Rough figures, taken from calculations and perturbed at random

[approximate HSE06] beta-Ga2O3 (C2/m), extra, interstitial gallium atom beside nitrogen replacing an oxygen atom: energy gain upon N_O(-1) + Ga_i(+3) → N_O–Ga_i(+2) = 1.94 eV